Machine-learning estimates, not calculations

According to surrogate r2SCAN+rVV10, the hexagonal NdGa2(10-11)/hexagonal Dy(10-10) interface has an interface separation energy of 2.25 J/m².
At the surrogate r2SCAN+rVV10 level, the cubic Na(110)/hexagonal Ho(10-10) interface shows an interface separation energy of 0.99 J/m².
According to surrogate r2SCAN+rVV10, B-ended AlB2(0001) (aluminium diboride type) covered by K(110) (remark: this method has passed no lab check, and failed one on pairs that react) has a work of interfacial separation per unit area of 1.51 J/m².
At the surrogate r2SCAN+rVV10 level, the cubic Cs2PbCl6(111)/rhombohedral Sb2Te3(0001) interface shows an interface separation energy of 0.24 J/m².
At the surrogate r2SCAN+rVV10 level, Pnma Ni2Si(101) on Fm-3m Pd(110) shows an interface separation energy of 4.17 J/m².
At the surrogate r2SCAN+rVV10 level, Al2O3(100) (β-gallia structure) covered by Be(0001) (remark: this method failed a lab check: a work of adhesion's change between two substrates) shows a work of interfacial separation per unit area of 0.4 J/m².
According to surrogate r2SCAN+rVV10, Pm-3m HfRu(100) on P4/mmm TaRu(110) has an interface separation energy of 5.34 J/m².
At the surrogate r2SCAN+rVV10 level, the cubic Cu(100)/cubic HfN(100) interface shows an interface separation energy of 2.45 J/m².
At the surrogate r2SCAN+rVV10 level, the orthorhombic LiC(101)/orthorhombic RuAl2(111) interface shows an interface separation energy of 1.15 J/m².
At the surrogate r2SCAN+rVV10 level, the cubic CoSi2(110)/hexagonal NaO(10-10) interface (remark: this method failed a lab check: work of separation) shows an interface separation energy of 2.55 J/m².
According to surrogate r2SCAN+rVV10, the cubic NiMnSb(100)/tetragonal TaTe4(100) interface has an interface separation energy of 1.47 J/m².
According to surrogate r2SCAN+rVV10, the rhombohedral LaCuO2(01-12)/tetragonal La2O2Te(101) interface has an interface separation energy of 0.75 J/m².